Machine-learning estimates for known or invented materials:

Task: estimate the ML-r²SCAN with HSE06's shift result for amorphous Bi$_{44}$Si$_{28}$Te$_{28}$ (at.%) (remark: a learned potential made the glass; this method failed a lab check).
Answer: predicted Tauc-plot optical bandgap 0.64 eV

Q: What does ML-r2SCAN give for Ge$_{2}$Li$_{2}$O$_{11}$Rb$_{8}$Si in P$\bar{1}$?
A: The electron effective mass is 0.46 m0.

Task: estimate the ML model of the study of adsorption in HSE06 (starting from r²SCAN's structures) result for the Bi$_{2}$Pb$_{5}$S$_{8}$ (111) surface in Cmcm.
Answer: ΔE$_{ads}$(HCOO) at the HSE06 level -0.39 eV

Q: What does ML-r2SCAN give for chlorine in tungsten at 650 K?
A: The GB segregation free energy is -2.80 eV.

Q: What does ML-HSE06 give for Bi$_{36}$O$_{72}$TeW$_{5}$ in P$\bar{1}$?
A: The predicted VBM–CBM gap is 3.21 eV.

Q: What does ML-r²SCAN with HSE06 band edges give for Zr on Ca's site in CaZr2O5 in Pbam (in the growth that favours it most) (remark: further charges may be stable)?
A: The defect formation energy at mid-gap is -2.72 eV.

Task: estimate the ML-r2SCAN result for the AgSc$_{2}$Tc (111) surface in Fm$\bar{3}$m.
Answer: surface energy σ 1.58 J/m^2

Q: What does ML-r2SCAN give for Al$_{2}$Bi$_{2}$CaO$_{7}$ in R32?
A: The shear modulus G is 25.7 GPa.

Q: What does ML-HSE06 give for the strontium aluminum tantalate (100) surface in P4/mmm (from the bulk band edges)?
A: The ionisation energy is 5.77 eV.

Q: What does ML-r²SCAN with HSE06's shift give for amorphous SnO$_{2}$–HfO$_{2}$–WO$_{3}$–SiO$_{2}$ (65 mol% SnO$_{2}$, 23 mol% HfO$_{2}$, 7 mol% WO$_{3}$, 5 mol% SiO$_{2}$) (remark: a learned potential made the glass; this method failed a lab check)?
A: The predicted Tauc-plot optical bandgap is 3.35 eV.

Q: What does ML-r²SCAN+rVV10 give for Al$_{2}$PtRh$_{7}$Y$_{2}$ in Pm?
A: The incompressibility is 190 GPa.

Task: estimate the ML-r²SCAN with HSE06 band edges result for Ag3Sn on GaN(0001) (remark: this method failed a lab check).
Answer: Φ$_{Bn}$ 0.79 eV